# Predictions of a model fitted to DFT

When CrMnSn6 in #123 is calculated with ML-r²SCAN, the relative change in magnetic moment per unit volumetric strain, (dM/M)/(dV/V) is 0.8.
We ran ML-r²SCAN on Au6RuZn in #123 and found that its relative change in magnetic moment per unit volumetric strain, (dM/M)/(dV/V) is 2.0.
We ran ML-r²SCAN on Ir5MnZr6 in #11 and found that its relative change in magnetic moment per unit volumetric strain, (dM/M)/(dV/V) is 1.4.
We ran ML-r²SCAN on Ge15Mn15YbZn7 in #51 and found that its relative change in magnetic moment per unit volumetric strain, (dM/M)/(dV/V) is 1.1.
When CFeMgOs2 in #123 is calculated with ML-r²SCAN, the relative change in magnetic moment per unit volumetric strain, (dM/M)/(dV/V) is 1.1.
We ran ML-r²SCAN+U on BiCr2F12Lu in #1 and found that its relative change in magnetic moment per unit volumetric strain, (dM/M)/(dV/V) is 0.0.
We ran ML-r²SCAN on C6Ca9P4Ru3Sn2Sr6 in #62 and found that its relative change in magnetic moment per unit volumetric strain, (dM/M)/(dV/V) is 1.1.
When Mn2O6ZnZr in #9 is calculated with ML-r²SCAN+U, the relative change in magnetic moment per unit volumetric strain, (dM/M)/(dV/V) is 0.2.
When Al4DyMo2 in #139 is calculated with ML-r²SCAN (remark: 4f moments left out), the relative change in magnetic moment per unit volumetric strain, (dM/M)/(dV/V) is 3.6.
When B3CrMg3O9 in #148 is calculated with ML-r²SCAN+U, the relative change in magnetic moment per unit volumetric strain, (dM/M)/(dV/V) is 0.1.
We ran ML-r²SCAN+rVV10 on Au3Co7Sr in #8 and found that its relative change in magnetic moment per unit volumetric strain, (dM/M)/(dV/V) is 0.4.
We ran ML-r²SCAN on Cr2Hf3Pd15Re in #123 and found that its relative change in magnetic moment per unit volumetric strain, (dM/M)/(dV/V) is 0.5.
When V6IrMo5 in Immm is calculated with ML-r²SCAN, the relative change in magnetic moment per unit volumetric strain, (dM/M)/(dV/V) is 9.9.
When Ag7Cl20Cu6Tl in #128 is calculated with ML-r²SCAN, the relative change in magnetic moment per unit volumetric strain, (dM/M)/(dV/V) is 0.2.
We ran ML-r²SCAN on NiSmSn in #139 (remark: 4f moments left out) and found that its relative change in magnetic moment per unit volumetric strain, (dM/M)/(dV/V) is 1.7.
We ran ML-r²SCAN on Co3Hf4Ir in #47 and found that its relative change in magnetic moment per unit volumetric strain, (dM/M)/(dV/V) is 1.3.
We ran ML-r²SCAN on Co4Cr5Dy2Ge4Si3 in #166 (remark: 4f moments left out) and found that its relative change in magnetic moment per unit volumetric strain, (dM/M)/(dV/V) is 1.8.
We ran ML-r²SCAN+U on BaY2Mg4Ni2O10 in Pnma and found that its relative change in magnetic moment per unit volumetric strain, (dM/M)/(dV/V) is 0.1.
When Cu4Te3Se in Pmm2 is calculated with ML-r²SCAN, the relative change in magnetic moment per unit volumetric strain, (dM/M)/(dV/V) is 2.4.
When Ba2CoO6Rh in #225 is calculated with ML-r²SCAN, the relative change in magnetic moment per unit volumetric strain, (dM/M)/(dV/V) is 0.0.
We ran ML-r²SCAN+U on Mo3Pd(WO4)4 in Pm and found that its relative change in magnetic moment per unit volumetric strain, (dM/M)/(dV/V) is 0.4.
When Y2Ni2Bi in Cmmm is calculated with ML-r²SCAN, the relative change in magnetic moment per unit volumetric strain, (dM/M)/(dV/V) is 3.2.
We ran ML-r²SCAN+U on CoAuF6 in R-3 and found that its relative change in magnetic moment per unit volumetric strain, (dM/M)/(dV/V) is 0.0.
When Mn3Tc5 in Cmmm is calculated with ML-r²SCAN, the relative change in magnetic moment per unit volumetric strain, (dM/M)/(dV/V) is 1.8.
We ran ML-r²SCAN on AsCu2O7V in #8 and found that its relative change in magnetic moment per unit volumetric strain, (dM/M)/(dV/V) is 0.0.
We ran ML-r²SCAN on CoGePtRh in #119 and found that its relative change in magnetic moment per unit volumetric strain, (dM/M)/(dV/V) is 0.6.
When Lu8Mn3S14Se7Y4 in #1 is calculated with ML-r²SCAN+rVV10, the relative change in magnetic moment per unit volumetric strain, (dM/M)/(dV/V) is 0.1.
We ran ML-r²SCAN on AgGe2Mn2V in #99 and found that its relative change in magnetic moment per unit volumetric strain, (dM/M)/(dV/V) is 0.9.
We ran ML-r²SCAN on Ba2InO6V in #166 and found that its relative change in magnetic moment per unit volumetric strain, (dM/M)/(dV/V) is 0.7.
When NiB2S4O16 in P21/c is calculated with ML-r²SCAN+U, the relative change in magnetic moment per unit volumetric strain, (dM/M)/(dV/V) is 0.0.
We ran ML-r²SCAN on Mn12Sn3Pd8C8Se3 in I4mm and found that its relative change in magnetic moment per unit volumetric strain, (dM/M)/(dV/V) is 0.6.
When As4Mn6Sr in #166 is calculated with ML-r²SCAN, the relative change in magnetic moment per unit volumetric strain, (dM/M)/(dV/V) is 0.5.